Formula  Theory  Remark  Work of adhesion Wad for rigid separation [J m⁻²]
HfO₂/ReTa interface  ML-DFT (r2SCAN)  a learned potential made the glass  3.37
largely disordered MgRu on amorphous ZrO2  ML-DFT (r2SCAN)  a learned potential made the glass  3.68